Estimated by a model fitted to DFT

We ran ML-predicted r2SCAN meta-GGA on Cr migration by the interstitial mechanism in CdTe (F-43m) (zinc-blende, charge +1) and found that its migration barrier is 0.38 eV. When Ar migration by the interstitial mechanism in ZnO (P63mc) (wurtzite, charge 0) is calculated with ML-r2SCAN meta-GGA, the migration barrier is 0.75 eV. When Fe<sub>i</sub> migration in rhombohedral lithium tantalate (+3 charge state) is calculated with ML-predicted r2SCAN meta-GGA, the migration barrier is 1.91 eV. We ran ML-estimated r2SCAN meta-GGA on diffusion of the As<sub>O</sub>-V<sub>O</sub> complex in tetragonal tin monoxide (+1 charge state) and found that its migration barrier is 2.14 eV. We ran estimated HSE06 hybrid DFT on N<sub>i</sub> migration in corundum alumina (+1 charge state) and found that its migration barrier is 2.76 eV. When Mn<sub>i</sub> migration in aluminum nitride (AlN) (+3 charge state) is calculated with estimated HSE06 hybrid DFT, the migration barrier is 2.2 eV. We ran ML-r2SCAN meta-GGA on Fe migration by the interstitial mechanism in HfO2 (P21/c) (monoclinic, charge +1) and found that its migration barrier is 2.83 eV. When Cl<sub>i</sub> migration in bulk 2H-tungsten disulfide (-1 charge state) is calculated with ML-HSE06 hybrid DFT, the migration barrier is 1.02 eV.